Output of a DFT surrogate for possibly hypothetical materials:

| Compound | Method | Remark | Result |
|---|---|---|---|
| LiF (100) (Fm-3m)/SiC (110) (F-43m) | ML-r²SCAN+rVV10 with HSE06 band edges | - | valence band lineup (LiF measured from SiC) -5.36 eV |
| P-43m Cu3TaTe4(100) on Cmcm MgTi2O5(001) | ML-r²SCAN+rVV10 with HSE06 band edges | - | valence band lineup (Cu3TaTe4 measured from MgTi2O5) 2.24 eV |
| Sr4As2O (001) (I4/mmm)/SrIn2P2 (10-10) (P6_3/mmc) | ML-r²SCAN+rVV10 with HSE06 band edges | - | valence band lineup (Sr4As2O measured from SrIn2P2) -1.35 eV |
| GdTaO4 (001) (P2/c)/Ba2OTe (001) (P4/nmm) | ML-r²SCAN+rVV10 with HSE06 band edges | 4f levels left out | valence band lineup (GdTaO4 measured from Ba2OTe) -3.26 eV |
| Cmce P(010) on R-3c Ga2O3(01-12) | ML-r²SCAN+rVV10 with HSE06 band edges | - | valence band lineup (P measured from Ga2O3) 3.41 eV |
| BiOI (001) (P4/nmm)/HfO2 (001) (P4_2/nmc), lattice match 2 | ML-r²SCAN+rVV10 with HSE06 band edges | - | valence band lineup (BiOI measured from HfO2) 1.92 eV |
| CuAlS2 (110) (I-42d)/InS (010) (Pnnm) | ML-r²SCAN+rVV10 with HSE06 band edges | - | valence band lineup (CuAlS2 measured from InS) 0.00 eV |
| AlAsO4 (0001) (P3_121)/La2O3 (0001) (P-3m1) | ML-r²SCAN+rVV10 with HSE06 band edges | - | valence band lineup (AlAsO4 measured from La2O3) -2.19 eV |
| Fm-3m LiI(110) on F-43m GaAs(110) | ML-r²SCAN+rVV10 with HSE06 band edges | - | valence band lineup (LiI measured from GaAs) -1.71 eV |
| Fm-3m Ar(111) on Fd-3m Ge(111) | ML-r²SCAN+rVV10 with HSE06 band edges | - | valence band lineup (Ar measured from Ge) -6.18 eV |
| NaCl (110) (Fm-3m)/Mg2Si (110) (Fm-3m) | ML-r²SCAN+rVV10 with HSE06 band edges | - | valence band lineup (NaCl measured from Mg2Si) -5.31 eV |
| SrF2 (110) (Fm-3m)/PbTe (100) (Fm-3m) | ML-r²SCAN+rVV10 with HSE06 band edges | - | valence band lineup (SrF2 measured from PbTe) -4.94 eV |
| R-3 CrI3(0001) on P42/mnm SnO2(100) | ML-r²SCAN+rVV10 with HSE06 band edges | - | valence band lineup (CrI3 measured from SnO2) 2.74 eV |
| Bi12SiO20 (110) (I23)/TlI (010) (Cmcm), lattice match 3 | ML-r²SCAN+rVV10 with HSE06 band edges | - | valence band lineup (Bi12SiO20 measured from TlI) -1.17 eV |
| TaVO5 (010) (Pnma)/AgCl (100) (Fm-3m) | ML-r²SCAN+rVV10 with HSE06 band edges | - | valence band lineup (TaVO5 measured from AgCl) -2.25 eV |
| RbGeI3 (110) (Pm-3m)/CuGaS2 (110) (I-42d) | ML-r²SCAN+rVV10 with HSE06 band edges | - | valence band lineup (RbGeI3 measured from CuGaS2) 0.70 eV |
| TbVO4 (110) (I4_1/amd)/V2O5 (001) (P2_1/m) | ML-r²SCAN+rVV10 with HSE06 band edges | 4f levels left out | valence band lineup (TbVO4 measured from V2O5) 1.36 eV |
| RbNdO2 (0001) (R-3m)/As2Se3 (010) (P2_1/c) | ML-r²SCAN+rVV10 with HSE06 band edges | 4f levels left out | valence band lineup (RbNdO2 measured from As2Se3) 0.72 eV |
| La2O3 (0001) (P-3m1)/Na2Se (110) (Fm-3m), lattice match 3 | ML-r²SCAN+rVV10 with HSE06 band edges | - | valence band lineup (La2O3 measured from Na2Se) -1.01 eV |
| CaCO3 (0001) (R-3c)/AlNbO4 (110) (C2/m) | ML-r²SCAN+rVV10 with HSE06 band edges | - | valence band lineup (CaCO3 measured from AlNbO4) 0.37 eV |
| Ge4As2Te7 (0001) (R-3m)/GaN (11-20) (P6_3mc) | ML-r²SCAN+rVV10 with HSE06 band edges | - | valence band lineup (Ge4As2Te7 measured from GaN) 1.45 eV |
| Gd2Sn2O7 (110) (Fd-3m)/Zr3GeO8 (101) (I-42m) | ML-r²SCAN+rVV10 with HSE06 band edges | 4f levels left out | valence band lineup (Gd2Sn2O7 measured from Zr3GeO8) -0.19 eV |
| CuAlTe2 (110) (I-42d)/SnO2 (100) (P4_2/mnm) | ML-r²SCAN+rVV10 with HSE06 band edges | - | valence band lineup (CuAlTe2 measured from SnO2) 3.10 eV |
| Ag2BaSnS4 (010) (I222)/Li2AgSb (100) (F-43m) | ML-r²SCAN+rVV10 with HSE06 band edges | - | valence band lineup (Ag2BaSnS4 measured from Li2AgSb) -1.28 eV |
| Fm-3m CaS(100) on Fm-3m PoO2(110) | ML-r²SCAN+rVV10 with HSE06 band edges | - | valence band lineup (CaS measured from PoO2) 1.04 eV |
| Fm-3m Mg2Ge(110) on R3c BiFeO3(11-20) | ML-r²SCAN+rVV10 with HSE06 band edges | - | valence band lineup (Mg2Ge measured from BiFeO3) 2.56 eV |
| MgBr2 (0001) (P-3m1)/Si3N4 (10-10) (P31c) | ML-r²SCAN+rVV10 with HSE06 band edges | - | valence band lineup (MgBr2 measured from Si3N4) -1.84 eV |
| WO3 (001) (P4/nmm)/MgAs4 (100) (P4_12_12), lattice match 2 | ML-r²SCAN+rVV10 with HSE06 band edges | - | valence band lineup (WO3 measured from MgAs4) -2.19 eV |
| CdSnAs2 (100) (I-42d)/Ag3PO4 (110) (P-43n) | ML-r²SCAN+rVV10 with HSE06 band edges | - | valence band lineup (CdSnAs2 measured from Ag3PO4) 1.16 eV |
| ZrCoBi (110) (F-43m)/CuInS2 (101) (I-42d) | ML-r²SCAN+rVV10 with HSE06 band edges | - | valence band lineup (ZrCoBi measured from CuInS2) 0.21 eV |
| CaS (100) (Fm-3m)/La2O3 (0001) (P-3m1) | ML-r²SCAN+rVV10 with HSE06 band edges | - | valence band lineup (CaS measured from La2O3) 1.08 eV |
| Ga2AsP (100) (P-4m2) [zincblende (110)]/K2HgO2 (001) (I4/mmm) | ML-r²SCAN+rVV10 with HSE06 band edges | - | valence band lineup (Ga2AsP measured from K2HgO2) -0.53 eV |